At the ML-r2SCAN on a learned potential's paths level, vacancy-mediated sulfur self-diffusion in Ca6Y4SbS7 in Cmcm, #63 (path: the easiest) shows a diffusion energy barrier of 2.77 eV.